compound & functional & remark & result \\
\hline
largely disordered PbHf on amorphous HfO2 & ML-r2SCAN & a learned potential made the glass & unrelaxed W$_{ad}$ 2.1 J/m^2 \\
amorphous zinc zirconium boron oxide (Zr/(Zn+Zr+B) = 0.22, B/(Zn+Zr+B) = 0.19) & ML-r2SCAN & a learned potential made the glass & zero-frequency dielectric constant 14 \\